formula  functional  remark  valence band offset ΔE_v (positive if lower in the second layer) [eV]
In0.4375Ga0.5625As0.4375Sb0.5625–InP heterointerface on a (001) InP substrate  ML-HSE06 + SOC  this method failed a lab check  1.06
ZnxCd1−xTe (x = 0.5)–ZnTe heterointerface on a (001) ZnTe substrate  ML-HSE06 + SOC  this method failed a lab check  0.11
In0.375Al0.625As/In0.5625Al0.4375As0.875Sb0.125 on Al0.8125Ga0.1875Sb(001)  ML-HSE06 + SOC  this method failed a lab check  -0.10
Al0.75Ga0.25Sb/GaSb on Zn0.125Cd0.875Se(001)  ML-HSE06 + SOC  this method failed a lab check  -0.33
InxAl1−xP (x = 0.0625)–In0.25Al0.25Ga0.5As0.0625P0.9375 heterointerface on a (001) InAs substrate  ML-HSE06 + SOC  this method failed a lab check  -0.27
Al0.3125Ga0.6875As0.0625Sb0.9375–CdxMg1−xSe (x = 0.1875) heterointerface on a (110) GaSb substrate  ML-HSE06 + SOC  this method failed a lab check  2.12
In0.3125Al0.6875As0.5P0.5–Al0.3125Ga0.6875As0.4375Sb0.5625 heterointerface on a (001) In0.25Al0.75As substrate  ML-HSE06 + SOC  this method failed a lab check  -1.00
In0.6875Ga0.3125As0.75P0.25–Ge heterointerface on a (001) GaAs substrate  ML-HSE06 + SOC  this method failed a lab check  -0.42
AlAs1−xPx (x = 0.5)–In0.3125Ga0.6875As0.25P0.75 heterointerface on a (001) GaAs substrate  ML-HSE06 + SOC  this method failed a lab check  -0.42
InxAl1−xAs (x = 0.875)–AlAs1−xSbx (x = 0.875) heterointerface on a (001) GaSb substrate  ML-HSE06 + SOC  this method failed a lab check  -0.16
Al0.75Ga0.25As0.25Sb0.75/In0.4375Ga0.5625As0.1875P0.8125 on In0.5Ga0.5As(001)  ML-HSE06 + SOC  this method failed a lab check  0.55
AlAs1−xPx (x = 0.125)–InxAl1−xAs (x = 0.875) heterointerface on a (001) GaP0.6875Sb0.3125 substrate  ML-HSE06 + SOC  this method failed a lab check  -0.82
InAs1−xPx (x = 0.75)–AlAs heterointerface on a (001) InP substrate  ML-HSE06 + SOC  this method failed a lab check  0.10
In0.5625Ga0.4375As0.6875Sb0.3125–HgxCd1−xSe (x = 0.6875) heterointerface on a (001) In0.6875Ga0.3125As substrate  ML-HSE06 + SOC  this method failed a lab check  0.50
AlAs1−xPx (x = 0.1875)–GaP heterointerface on a (001) GaAs substrate  ML-HSE06 + SOC  this method failed a lab check  -0.36
Si0.75Ge0.15625Sn0.09375–Si1−xGex (x = 0.75) heterointerface on a (001) Si0.25Ge0.75 substrate  ML-HSE06 + SOC  this method failed a lab check  -0.23